Machine-learning estimates for real and hypothetical materials (not calculations)

[ML-r2SCAN+U] Cd2NiO4 (P4122): formation energy = -1.1 eV/atom